Estimates from a network trained on simulations for materials that may not exist (not simulated directly)

ML-r²SCAN+U+rVV10 shifted to the HSE06 gap gives CsLaSnF6 (P312) a direct-transition absorption coefficient α(589 nm) of 0.0 per μm.
ML-r²SCAN shifted to the HSE06 gap gives Hg2Ti3O8 (#12) a direct-transition absorption coefficient α(589 nm) of 0.0 per μm.
ML-r²SCAN+U+rVV10 shifted to the HSE06 gap predicts that NaCaVF6 (#163) has a direct-transition absorption coefficient α(589 nm) of 0.0 per μm.
ML-r²SCAN shifted to the HSE06 gap predicts that AlIn3GaAs5 (P63mc) has a direct-transition absorption coefficient α(589 nm) of 7.3 per μm.
ML-r²SCAN shifted to the HSE06 gap with spin–orbit coupling predicts that Fr7SrAt7F17 (R-3m) has a direct-transition absorption coefficient α(589 nm) of 0.1 per μm.
ML-r²SCAN+rVV10 shifted to the HSE06 gap gives C14H15Cl2N3Be (P-1) a direct-transition absorption coefficient α(589 nm) of 0.0 per μm.
ML-r²SCAN+rVV10 shifted to the HSE06 gap gives RbMnP (#129) a direct-transition absorption coefficient α(589 nm) of 2.4 per μm.
ML-r²SCAN shifted to the HSE06 gap predicts that Ho3CuSiTe7 (#173) has a direct-transition absorption coefficient α(589 nm) of 3.0 per μm.
ML-r²SCAN+rVV10 shifted to the HSE06 gap gives BaLaAgTe2S (Cmcm) a direct-transition absorption coefficient α(589 nm) of 0.3 per μm.
ML-r²SCAN+U shifted to the HSE06 gap predicts that Sr3Mn10PO16 (#15) has a direct-transition absorption coefficient α(589 nm) of 1.6 per μm.
ML-r²SCAN shifted to the HSE06 gap with spin–orbit coupling predicts that BaCdBi2S6 (#14) has a direct-transition absorption coefficient α(589 nm) of 10.2 per μm.
ML-r²SCAN shifted to the HSE06 gap gives LiAg2VO4 (#31) a direct-transition absorption coefficient α(589 nm) of 0.0 per μm.
ML-r²SCAN shifted to the HSE06 gap predicts that Rb2ZrOF4 (#63) has a direct-transition absorption coefficient α(589 nm) of 0.0 per μm.
ML-r²SCAN+U+rVV10 shifted to the HSE06 gap gives Co5NdO12 (C2/m) a direct-transition absorption coefficient α(589 nm) of 0.0 per μm.
ML-r²SCAN shifted to the HSE06 gap gives Rb2Cd2O3 (#12) a direct-transition absorption coefficient α(589 nm) of 2.5 per μm.
ML-r²SCAN+U shifted to the HSE06 gap gives MgPd(SmO3)2 (#2) a direct-transition absorption coefficient α(589 nm) of 0.0 per μm.